# Output of a DFT surrogate for known or invented materials (not simulated directly)

We ran ML-r2SCAN on trigonal Nb6IrAu in P3, no. 143 and found that its bulk modulus is 211 GPa.